Estimated by a model fitted to DFT

[ML-estimated r2SCAN+rVV10] P4_2/mnm SnO2(100) with an I4/mmm In(001) overlayer (remark: this method failed a lab check: work of separation): interfacial work of separation = 0.98 J m-2
[ML-estimated r2SCAN+rVV10] Fm-3m Cu(100) on R-3m NaHF2(01-12) (remark: this method failed a lab check: work of separation): interfacial work of separation = 0.37 J m-2
[ML-estimated r2SCAN+rVV10] P6/mmm CoSn(10-10) on Pm-3m TiRe(110): interfacial work of separation = 3.9 J m-2
[ML-estimated r2SCAN+rVV10] Fm-3m Rb2Se(111) with a Fm-3m VH2(111) overlayer (remark: this method failed a lab check: work of separation): interfacial work of separation = 0.3 J m-2
[ML-estimated r2SCAN+rVV10] Pm-3m ScAl3(111) with a Fm-3m TiN(100) overlayer: interfacial work of separation = 1.59 J m-2
[ML-estimated r2SCAN+rVV10] P6_3/mmc Sr(10-10) with a Pm-3n Nb3Te(111) overlayer: interfacial work of separation = 1.73 J m-2
[ML-estimated r2SCAN+rVV10] Pm-3m ErMg(100) with a Cmcm CaAg(111) overlayer: interfacial work of separation = 1.64 J m-2
[ML-estimated r2SCAN+rVV10] P-3m1 BaMg2Sb2(10-11) with a P-6m2 MoP(0001) overlayer (remark: this method failed a lab check: work of separation): interfacial work of separation = 1.9 J m-2
[ML-estimated r2SCAN+rVV10] C2/m NbSb2(001) on Pm-3n Nb3Te(100): interfacial work of separation = 3.37 J m-2
[ML-estimated r2SCAN+rVV10] P-3m1 TiSe2(0001) with a Fm-3m Co2MnGa(111) overlayer: interfacial work of separation = 1.78 J m-2
[ML-estimated r2SCAN+rVV10] P6_3/mmc AlTi4N3(0001) with an I4/mcm Mo2B(001) overlayer: interfacial work of separation = 5.32 J m-2
[ML-estimated r2SCAN+rVV10] P6_3/mmc NiAs(10-10) with a C2/m Ta2Te3(20-1) overlayer: interfacial work of separation = 0.46 J m-2
[ML-estimated r2SCAN+rVV10] Cmc2_1 Bi2GeO5(110) with a P6_3/mmc Tl(10-11) overlayer (remark: this method failed a lab check: work of separation): interfacial work of separation = 0.7 J m-2
[ML-estimated r2SCAN+rVV10] P6_3/mmc NbSe2(0001) with a P6_3/mmc Ru(10-10) overlayer: interfacial work of separation = 2.17 J m-2
[ML-estimated r2SCAN+rVV10] rutile-structured RuO2(110)/Pb(111) interface (remark: this method has passed no lab check, and failed one on pairs that react): interfacial work of separation = 1.37 J m-2
[ML-estimated r2SCAN+rVV10] Fm-3m Ni(110) with a C2/c Pd5B2(100) overlayer: interfacial work of separation = 3.85 J m-2